Approximate values from a learned model for possibly hypothetical materials (not first-principles results).

ML-r²SCAN run on BaSrSiO4 [P212121], at 300 K finished: lattice contribution to thermal conductivity in the isotopically pure limit = 1.66 W/(m K)